Estimates for ideal, clean interfaces

P63/mmc Ti2GaC(0001) on I4/mmm Ba4As2O(101) / ML-estimated r2SCAN+rVV10 (remark: this method failed a lab check: work of separation) / separation work: 1.54 J m⁻²
orthorhombic PdP2O6 (010) deposited on tetragonal SrHCl (001) / ML-estimated r2SCAN+rVV10 / separation work: 0.46 J m⁻²
m-LaVO4 (001) deposited on SiO2 (001) [P41212] / ML-estimated r2SCAN+rVV10 / separation work: 2.03 J m⁻²
B32 LiGa (100) deposited on fcc Cu (111) / ML-estimated r2SCAN+rVV10 / separation work: 2.25 J m⁻²
Pm-3m ZrRh3(110) on Cmc21 ZrGeTe4(010) / ML-estimated r2SCAN+rVV10 (remark: this method failed a lab check: work of separation) / separation work: 2.26 J m⁻²
cubic ZnTe (110) deposited on tetragonal CdSnP2 (101) / ML-estimated r2SCAN+rVV10 / separation work: 0.62 J m⁻²
Ibam Ti6Ge5(010) on Pm-3m NbRh3(100) / ML-estimated r2SCAN+rVV10 / separation work: 4.22 J m⁻²
I4/mcm Ta5Si3(110) on Pm-3m MgAg(110) / ML-estimated r2SCAN+rVV10 / separation work: 2.59 J m⁻²
rhombohedral HgIn (01-12) deposited on hexagonal MoTe2 (0001) / ML-estimated r2SCAN+rVV10 (remark: this method failed a lab check: work of separation) / separation work: 0.5 J m⁻²
orthorhombic IrSi (011) deposited on tetragonal Co2B (110) / ML-estimated r2SCAN+rVV10 / separation work: 4.27 J m⁻²
matlockite-type BaHBr (001) deposited on cubic ScAuSn (100) / ML-estimated r2SCAN+rVV10 / separation work: 0.8 J m⁻²
monoclinic MoTe2 (001) deposited on cubic Ir (110) / ML-estimated r2SCAN+rVV10 / separation work: 1.97 J m⁻²
CsCl-type YAg (110) deposited on tetragonal Nb3Si (100) / ML-estimated r2SCAN+rVV10 / separation work: 2.76 J m⁻²
CoAl(110) on SiO2(001) (α-cristobalite structure) / ML-estimated r2SCAN+rVV10 (remark: this method failed a lab check: a work of adhesion's change between two substrates) / ideal work of separation (W_sep): 2.09 J m⁻²
C49 ZrSi2 (021) deposited on cubic C (110) / ML-estimated r2SCAN+rVV10 (remark: this method failed a lab check: work of separation) / separation work: 3.85 J m⁻²
Pm-3m PaIr3(110) on Fm-3m Pd(111) / ML-estimated r2SCAN+rVV10 / separation work: 4.19 J m⁻²
monoclinic TaAs2 (20-1) deposited on orthorhombic perovskite BaTiO3 (010) / ML-estimated r2SCAN+rVV10 (remark: this method failed a lab check: work of separation) / separation work: 0.98 J m⁻²
cubic HfO2 (110) deposited on orthorhombic Al2TiO5 (010) / ML-estimated r2SCAN+rVV10 / separation work: 1.21 J m⁻²
orthorhombic V2B3 (010) deposited on B1 TbTe (100) / ML-estimated r2SCAN+rVV10 / separation work: 2.34 J m⁻²
P-3m1 NiTe2(0001) on Pa-3 CuS2(110) / ML-estimated r2SCAN+rVV10 / separation work: 0.42 J m⁻²
hexagonal BN (0001) deposited on rhombohedral Sb2Te3 (0001) / ML-estimated r2SCAN+rVV10 / separation work: 0.26 J m⁻²
oP10-CrB4 (101) deposited on cubic ScPt3 (100) / ML-estimated r2SCAN+rVV10 / separation work: 4.37 J m⁻²
P-3m1 Ti2O(10-10) on P21/c MoO2(10-1) / ML-estimated r2SCAN+rVV10 / separation work: 4.9 J m⁻²
Cmcm ZrGe2(010) on Pm-3m VRh3(110) / ML-estimated r2SCAN+rVV10 / separation work: 4.59 J m⁻²
orthorhombic PdSi (101) deposited on orthorhombic AlInN2 (010) [wurtzite (10-10)] / ML-estimated r2SCAN+rVV10 (remark: this method failed a lab check: work of separation) / separation work: 2.25 J m⁻²
rhombohedral Pd20Te7 (01-12) deposited on PbFCl-type LaSF (001) / ML-estimated r2SCAN+rVV10 (remark: this method failed a lab check: work of separation) / separation work: 0.99 J m⁻²
R-3m RbHoS2(0001) on Cmc21 Cs2Se3(110) / ML-estimated r2SCAN+rVV10 / separation work: 0.38 J m⁻²
Be(0001) on YB-ended YB2(11−21) (aluminium diboride structure) / ML-estimated r2SCAN+rVV10 (remark: this method has passed no lab check, and failed one on pairs that react) / ideal work of separation (W_sep): 2.93 J m⁻²
Pnnm PtGe2(010) on Im-3m Li(111) / ML-estimated r2SCAN+rVV10 / separation work: 2.09 J m⁻²
monoclinic Ni3Sn4 (100) deposited on rhombohedral NaYS2 (0001) / ML-estimated r2SCAN+rVV10 (remark: this method failed a lab check: work of separation) / separation work: 0.98 J m⁻²
tetragonal MnAl (201) deposited on fcc Cu (111) / ML-estimated r2SCAN+rVV10 / separation work: 2.81 J m⁻²
tetragonal TiAl (110) deposited on tetragonal Nb4O5 (100) / ML-estimated r2SCAN+rVV10 / separation work: 3.05 J m⁻²